Estimates for ideal, clean interfaces

{"formula": "Zr3O(10-11) [R-3c]/TlCl(100) [Pm-3m]", "xc": "ML-predicted r2SCAN+rVV10", "remark": "this method failed a lab check: work of separation", "interfacial work of separation [J/m^2]": 1.6}
{"formula": "CuInSe2(101) [I-42d]/MoSe2(0001) [P6_3/mmc]", "xc": "ML-predicted r2SCAN+rVV10", "interfacial work of separation [J/m^2]": 0.22}
{"formula": "TiSi(110) [Pnma]/ZrO2(100) [P4_2/nmc]", "xc": "ML-predicted r2SCAN+rVV10", "remark": "this method failed a lab check: work of separation", "interfacial work of separation [J/m^2]": 1.66}
{"formula": "TiO2(100) [P4_2/mnm]/CaMg2Sb2(10-11) [P-3m1]", "xc": "ML-predicted r2SCAN+rVV10", "interfacial work of separation [J/m^2]": 0.7}
{"formula": "TiB2(10-11) [P6/mmm]/Ru2B3(10-11) [P6_3/mmc]", "xc": "ML-predicted r2SCAN+rVV10", "interfacial work of separation [J/m^2]": 5.06}
{"formula": "Pt2Si3(0001) [P6_3/mmc]/AlTi4N3(0001) [P6_3/mmc]", "xc": "ML-predicted r2SCAN+rVV10", "interfacial work of separation [J/m^2]": 4.5}
{"formula": "In(110) [I4/mmm]/Al(111) [Fm-3m]", "xc": "ML-predicted r2SCAN+rVV10", "interfacial work of separation [J/m^2]": 1.22}
{"formula": "Y-terminated YB2(0001)/Be(0001) interface", "xc": "ML-predicted r2SCAN+rVV10", "remark": "this method has passed no lab check, and failed one on pairs that react", "interfacial work of separation [J/m^2]": 2.78}